crystal  theory  remark  electron barrier [eV]
amorphous Dy₀.₈Zr₀.₂O₁.₆/InGaSb₂ insulator-semiconductor interface  ML-r2SCAN with hybrid band edges  a learned potential made the glass; this method failed a lab check; 4f levels left out  2.74
amorphous Sc0.8Y0.2O1.5 on GaN  ML-r2SCAN with hybrid band edges  a learned potential made the glass; this method failed a lab check  1.63
amorphous Hf0.7B0.3O1.85 on GaAs  ML-r2SCAN with hybrid band edges  a learned potential made the glass; this method failed a lab check  2.39
amorphous Hf₀.₈B₀.₂O₁.₉/4H-SiC insulator-semiconductor interface  ML-r2SCAN with hybrid band edges  a learned potential made the glass; this method failed a lab check  1.12
amorphous GaScO₃/GaN insulator-semiconductor interface  ML-r2SCAN with hybrid band edges  a learned potential made the glass; this method failed a lab check  1.18
amorphous Hf₀.₅Ga₀.₅O₁.₅N₀.₁₇/Si insulator-semiconductor interface  ML-r2SCAN with hybrid band edges  a learned potential made the glass; this method failed a lab check  0.75
amorphous Ca₂La₂O₅/single-layer MoTe₂ insulator-semiconductor interface  ML-r2SCAN with hybrid band edges  a learned potential made the glass; this method failed a lab check  2.99
amorphous Ta₀.₉Pr₀.₁O₂.₄/Si insulator-semiconductor interface  ML-r2SCAN with hybrid band edges  a learned potential made the glass; this method failed a lab check; 4f levels left out  0.73
amorphous Ta0.8Y0.2O2.3 on Si3Ge  ML-r2SCAN with hybrid band edges  a learned potential made the glass; this method failed a lab check  1.00
amorphous Hf0.6Si0.4O2 on InSb  ML-r2SCAN with hybrid band edges  a learned potential made the glass; this method failed a lab check  3.85
amorphous B₂Sr₂O₅/GaN insulator-semiconductor interface  ML-r2SCAN with hybrid band edges  a learned potential made the glass; this method failed a lab check  2.32
amorphous Ga₀.₇Si₀.₃O₁.₆₅/single-layer MoSe₂ insulator-semiconductor interface  ML-r2SCAN with hybrid band edges  a learned potential made the glass; this method failed a lab check  0.28
amorphous HfₓSn₁₋ₓO₂ (x = 0.7)/Ge insulator-semiconductor interface  ML-r2SCAN with hybrid band edges  a learned potential made the glass; this method failed a lab check  1.49
amorphous SiₓTi₁₋ₓO₂ (x = 0.6)/InGaAs₂ insulator-semiconductor interface  ML-r2SCAN with hybrid band edges  a learned potential made the glass; this method failed a lab check  2.52
amorphous Sc₀.₉Zr₀.₁O₁.₅₅/GaN insulator-semiconductor interface  ML-r2SCAN with hybrid band edges  a learned potential made the glass; this method failed a lab check  1.65
amorphous Ti₀.₇B₀.₃O₁.₈₅/GaN insulator-semiconductor interface  ML-r2SCAN with hybrid band edges  a learned potential made the glass; this method failed a lab check  0.98
amorphous NdPrO₃/GaN insulator-semiconductor interface  ML-r2SCAN with hybrid band edges  a learned potential made the glass; this method failed a lab check; 4f levels left out  1.39
amorphous Nb₀.₇Mg₀.₃O₂.₀₅/SiGe insulator-semiconductor interface  ML-r2SCAN with hybrid band edges  a learned potential made the glass; this method failed a lab check  0.79
amorphous Nd0.7Hf0.3O1.65 on GaN  ML-r2SCAN with hybrid band edges  a learned potential made the glass; this method failed a lab check; 4f levels left out  1.62
amorphous Hf2Nb2O9 on Si3Ge  ML-r2SCAN with hybrid band edges  a learned potential made the glass; this method failed a lab check  0.70
amorphous Dy₀.₉Nb₀.₁O₁.₆/GaN insulator-semiconductor interface  ML-r2SCAN with hybrid band edges  a learned potential made the glass; this method failed a lab check; 4f levels left out  1.35
amorphous SiZrO₄/Si insulator-semiconductor interface  ML-r2SCAN with hybrid band edges  a learned potential made the glass; this method failed a lab check  1.76
amorphous Ca₀.₆Si₀.₄O₁.₀₂N₀.₂₅/single-layer MoS₂ insulator-semiconductor interface  ML-r2SCAN with hybrid band edges  a learned potential made the glass; this method failed a lab check  3.08
amorphous Sc₀.₇Ca₀.₃O₁.₃₅/single-layer WS₂ insulator-semiconductor interface  ML-r2SCAN with hybrid band edges  a learned potential made the glass; this method failed a lab check  2.95